Estimates for ideal, clean interfaces

{"compound": "Cmmm Nb5B6(010) on Pnma Ni2Si(101)", "method": "ML-r2SCAN+rVV10", "work of separation [J/m²]": 4.57}
{"compound": "RhSi(111) (P213)/YB2(10-10) (P6/mmm)", "method": "ML-r2SCAN+rVV10", "work of separation [J/m²]": 4.79}
{"compound": "K(110) on an orthorhombic perovskite-type LaScO3(001) substrate", "method": "ML-r2SCAN+rVV10", "remark": "this method failed a lab check: a work of adhesion's change between two substrates", "work of separation [J/m²]": 0.46}
{"compound": "CoB(110) (Pnma)/TiSb2(110) (I4/mcm)", "method": "ML-r2SCAN+rVV10", "work of separation [J/m²]": 2.84}
{"compound": "TaTe2(20-1) (C2/m)/Ba2PbO4(112) (I4/mmm)", "method": "ML-r2SCAN+rVV10", "remark": "this method failed a lab check: work of separation", "work of separation [J/m²]": 0.41}
{"compound": "CuAu(101) on a fluorite-type NiSi2(111) substrate", "method": "ML-r2SCAN+rVV10", "remark": "this method has passed no lab check, and failed one on pairs that react", "work of separation [J/m²]": 2.58}
{"compound": "Hf5Ge3(10-11) (P63/mcm)/CaI2(0001) (P-3m1)", "method": "ML-r2SCAN+rVV10", "remark": "this method failed a lab check: work of separation", "work of separation [J/m²]": 0.31}
{"compound": "PdCoO2(0001) (R-3m)/HfRu(100) (Pm-3m)", "method": "ML-r2SCAN+rVV10", "work of separation [J/m²]": 6.55}
{"compound": "RbSmO2(0001) (R-3m)/Bi2O2Te(101) (I4/mmm)", "method": "ML-r2SCAN+rVV10", "work of separation [J/m²]": 0.37}
{"compound": "RbBr(110) (Fm-3m)/ScBO3(10-11) (R-3c)", "method": "ML-r2SCAN+rVV10", "work of separation [J/m²]": 0.46}
{"compound": "LaCuO3(01-12) (R-3c)/GaN(110) (F-43m)", "method": "ML-r2SCAN+rVV10", "remark": "this method failed a lab check: work of separation", "work of separation [J/m²]": 2.06}
{"compound": "MoO2(101) (P42/mnm)/SiSe2(100) (Ibam)", "method": "ML-r2SCAN+rVV10", "remark": "this method failed a lab check: work of separation", "work of separation [J/m²]": 0.44}
{"compound": "Nb3S4(10-10) (P63/m)/BaBr2(100) (Pnma)", "method": "ML-r2SCAN+rVV10", "remark": "this method failed a lab check: work of separation", "work of separation [J/m²]": 0.8}
{"compound": "ScSe(100) (Fm-3m)/Ni3Sn4(001) (C2/m)", "method": "ML-r2SCAN+rVV10", "work of separation [J/m²]": 1.31}
{"compound": "YGa2(11-20) (P6/mmm)/TaO2(110) (P42/mnm)", "method": "ML-r2SCAN+rVV10", "work of separation [J/m²]": 2.15}
{"compound": "Mg(0001) (P63/mmc)/CaHBr(001) (P4/nmm)", "method": "ML-r2SCAN+rVV10", "remark": "this method failed a lab check: work of separation", "work of separation [J/m²]": 0.12}